# Estimates from a network trained on simulations for materials that may not exist (not simulated directly)

With ML-r²SCAN, we obtain for a (102) slab of BaAcScTiO6 (P4/nmm, tetragonal) a valence band maximum below the vacuum level of 5.53 eV. Calculations on SrThAs2 (R-3m, rhombohedral) with ML-r2SCAN+rVV10 yield a predicted E_gap of 0.67 eV. Calculations on Al3NiPt12W2 (P3m1, trigonal) with ML-r²SCAN yield a bare plasma frequency ωpl of 2.94 eV. With ML-r2SCAN+D3, we obtain for amorphous As–Se–S (40 at.% As, 9 at.% Se and 51 at.% S) (remark: a learned potential made the glass) a ΔEf of -0.05 eV per atom.